formula  space group  theory  formation energy from the elements [eV atom⁻¹]
triclinic Na6CoNi15Rh2O36  No. 1  ML-r2SCAN+U  -1.07
monoclinic Mg3CdCo16Se32  No. 12  ML-r2SCAN+U  -0.41
orthorhombic Ru3ZnW5  No. 43  ML-r2SCAN  0.04
Ba2Ni9Si5Sb  P4/mmm  ML-PBEsol  -0.53
Hf2Hg2N  P-3m1  ML-r2SCAN  -0.84
monoclinic Ru2TeSe3  No. 6  ML-r2SCAN+rVV10  -0.44
monoclinic Ta3NbV2O13  No. 15  ML-r2SCAN+U  -2.99
trigonal Ba2Zn12Sb7  No. 147  ML-r2SCAN  -0.28
monoclinic ZrAuZn3  No. 11  ML-r2SCAN  -0.31
trigonal KVAsPtS3  No. 143  ML-r2SCAN  -0.89
Th4AlAs3  P2/c  ML-r2SCAN+rVV10  -1.24
orthorhombic Y14SrBi  No. 38  ML-r2SCAN  -0.09
monoclinic MgZr3Bi3Pd4  No. 7  ML-r2SCAN  -0.63
tetragonal Hg3PbCl8  No. 139  ML-r2SCAN+rVV10  -0.98
Cu16Ni8Pt3  Fm-3m  ML-r2SCAN  -0.02
orthorhombic Pb2NiAcO8  No. 65  ML-r2SCAN+U  -1.47